Properties predicted by machine learning for real and hypothetical materials (not simulated directly):

Compound & Symmetry & System & Functional & Work function Φ [eV] \\
\hline
Sc5Zr12Bi20 & C2/m & (111) surface & ML-DFT-r2SCAN & 4.06 \\